{"formula": "cubic BaSnO3(110)/trigonal HfS2(0001)", "xc": "ML-r2SCAN+rVV10 with HSE06 band edges", "valence band offset ΔE_v (positive if lower in HfS2) [eV]": -1.02}
{"formula": "AlAs0.25P0.75/In0.1875Al0.75Ga0.0625As0.5625P0.4375 on GaAs(001)", "xc": "ML-HSE06 + spin-orbit coupling", "remark": "this method failed a lab check", "valence band offset ΔE_v (positive if lower in In0.1875Al0.75Ga0.0625As0.5625P0.4375) [eV]": -0.21}